(010) Ba3In2O6 surface in C2/c, #15, from the bulk band edges | ML-r²SCAN+rVV10 | ionisation energy: 3.83 eV
CaTeF6 in Fm-3m, #225 | ML-r2SCAN | bulk modulus B0: 57 GPa
Li2ZnSnS4 in Fdd2, #43 | ML-r2SCAN | hole mass: 1.23 m_0
a-SiO2/(Ho,Li)Ox/a-HfO2 (Ho:Li = 75:25 in the interlayer) | ML-r2SCAN (remark: a learned potential made the glass; this method failed a lab check; the HfO2 is largely crystalline) | ΔVth: -0.540 V